Estimated by a model fitted to DFT

| crystal | symmetry | system | method | remark | result |
|---|---|---|---|---|---|
| diamond-cubic Ge | - | (Sn_Ge–F_i) defect complex | ML-estimated hybrid DFT (HSE06) | shallow levels aren't counted | transition level above valence band (+1/-1) 0.12 eV |
| C | Fd-3m | (Au_C–Ge_C) defect complex | ML-hybrid DFT (HSE06) | - | binding energy (positive if they attract) (between neutral defects) 1.23 eV |
| alpha-quartz SiO2 | - | (Hf_Si–Sc_Si) defect complex | estimated hybrid DFT (HSE06) | shallow levels aren't counted | transition level above valence band (+1/0) 0.63 eV |
| monoclinic HfO2 | - | (K_Hf–v_O) defect complex | ML-predicted hybrid DFT (HSE06) | - | binding energy (positive if they attract) (Fermi level at mid-gap) 3.14 eV |
| 2H-AlN | - | (Zn_Al–C_i) defect complex | ML-predicted hybrid DFT (HSE06) | - | binding energy (positive if they attract) (Zn_Al(-1) + C_i(+1) → Zn_Al–C_i(0)) 1.13 eV |
| monoclinic ZrO2 | - | (Be_Zr–F_i) defect complex | ML-estimated hybrid DFT (HSE06) | - | binding energy (positive if they attract) (Fermi level at mid-gap) 0.07 eV |
| InGaZnO4 | P2/m | (N_O–Y_In) defect complex, ordered alloy phase | ML-hybrid DFT (HSE06) | - | binding energy (positive if they attract) (between neutral defects) -0.18 eV |
| wurtzite GaN | P63mc | (N_i–Na_i) defect complex | ML-estimated hybrid DFT (HSE06) | shallow levels aren't counted | transition level above valence band (+2/+1) 1.18 eV |
| wurtzite BeO | P63mc | (Hf_Be–Te_O) defect complex | ML-hybrid DFT (HSE06) | - | binding energy (positive if they attract) (between neutral defects) 1.74 eV |
| h-BN | P63/mmc | Sr on B's site next to interstitial H | ML-predicted hybrid DFT (HSE06) | - | binding energy (positive if they attract) (Sr_B(-1) + H_i(-1) → Sr_B–H_i(-2)) 0.39 eV |
| 4H-SiC | - | (B_C–Sb_C) defect complex | estimated hybrid DFT (HSE06) | - | binding energy (positive if they attract) (Fermi level at the valence band's top) 1.06 eV |
| ordered Hf0.5Zr0.5O2 | Pc | (Br_O–Si_Hf) defect complex, ordered alloy phase | ML-predicted hybrid DFT (HSE06) | - | binding energy (positive if they attract) (Fermi level at mid-gap) 1.37 eV |